Neural-network predictions for real and hypothetical materials.

crystal, symmetry, theory, formation energy from the elements [eV/atom]
As4 Cr2 Mn2 Ti1, C2/m, ML-r²SCAN, -0.47